Approximate values from a learned model for real and hypothetical materials (not calculations).

Ni2InAlO5 in C2/m
functional: ML-DFT-HSE06
predicted E$_{gap}$: 3.26 eV

Tl$_{2}$In$_{4}$GeSe$_{8}$ in P4/ncc, #130
functional: ML-DFT-HSE06
predicted E$_{gap}$: 1.65 eV

Mg$_{2}$Ta$_{2}$O$_{7}$ in C2/m, #12
functional: ML-DFT-HSE06
predicted E$_{gap}$: 5.87 eV

BaMgS2 in R-3m
functional: ML-HSE06+D3
predicted E$_{gap}$: 2.85 eV

Ni3RhSe6 in R3
functional: ML-DFT-HSE06
predicted E$_{gap}$: 0.00 eV

SnZnN$_{2}$ in P3m1, #156
functional: ML-DFT-HSE06
predicted E$_{gap}$: 1.66 eV

RbGaPH in P3m1, #156
functional: ML-DFT-HSE06
predicted E$_{gap}$: 2.45 eV

Li$_{2}$BaS$_{2}$ in P$\bar{3}$m1, #164
functional: ML-DFT-HSE06
predicted E$_{gap}$: 3.66 eV

Zr3Sn3PbO14 in P21
functional: ML-DD-r2SCANH with spin-orbit coupling
predicted E$_{gap}$: 4.08 eV

Na$_{2}$HgCoBr$_{4}$ in I$\bar{4}$2m, #121
functional: ML-DFT-HSE06
predicted E$_{gap}$: 3.16 eV

Mg2Zn3TeS4 in R3m
functional: ML-DFT-HSE06
predicted E$_{gap}$: 1.38 eV

Au2Mg3 in P63/mmc
functional: ML-DFT-HSE06
predicted E$_{gap}$: 0.00 eV